Note: every value here is a machine-learned estimate of the named method's result; none was calculated or measured. Some random noise has been added.

Note that the estimated DFT (r2SCAN) segregation energy (dopant energy at the best interface site minus that inside the semiconductor) for C substituting for Si in the interfacial region of IrO2 (rutile type)/Si(110) (remark: an idealized interface) is -0.8 eV.
For reference, the estimated DFT (r2SCAN) segregation energy per dopant atom for a single Na interstitial at the interface between La2Ni3 (relaxed from COD 1540869) and Ge(110) (remark: an idealized interface) is -0.3 eV.
The estimated DFT (r2SCAN) segregation energy (dopant energy at the best interface site minus that inside the semiconductor) for Co at an interstitial site at the boundary between Ge(110) and a film of Lu3Si5 (AlB2 type with ordered vacancies) (remark: an idealized interface) is -1.7 eV.
Checked the estimated DFT (r2SCAN) segregation energy per atom (most stable interface position minus a position inside the semiconductor) for Ni3Sb (relaxed from COD 1537947) on Si(001) with the Zr interstitial at the interface (remark: an idealized interface) and got about -2.35 eV.
Note that the estimated DFT (r2SCAN) dopant segregation energy for interstitial Zr at the Si(001) face beneath a layer of WSi2 (remark: an idealized interface) is about -2.7 eV.
The table lists the estimated DFT (r2SCAN) segregation energy per dopant atom for an interstitial O atom at the interface between Cr and Ge(001) (remark: an idealized interface) as -1.53 eV.
System: the Ca5Si3 (relaxed from COD 1525743)/Ge(111) heterointerface hosting Zr at an interstitial site (remark: an idealized interface); functional: estimated DFT (r2SCAN); segregation energy (best interface site versus semiconductor bulk, negative values favour pile-up): -1.3 eV.
We consider an interstitial Cl atom at the NbO (relaxed from COD 1010410)/Si(111) interface (remark: an idealized interface), for which the estimated DFT (r2SCAN) dopant segregation energy is -3.42 eV.
Here the interfacial segregation energy for an interface between ScNi and Si(001) containing an extra Pd atom between lattice sites (remark: an idealized interface) is given by estimated DFT (r2SCAN) as -1.26 eV.
Checked the estimated DFT (r2SCAN) best-site segregation energy for the W interstitial at the boundary between Si(111) and a film of TiN (remark: an idealized interface) and got -2.2 eV.
Note on one Sn atom in place of a host Ge atom at the boundary between Ge(001) and a film of a-Ga2O3 (remark: an idealized interface; a learned potential made the glass): segregation energy (final minus initial energy as the dopant leaves the semiconductor interior for the best interface site) with estimated DFT (r2SCAN) is -0.30 eV.
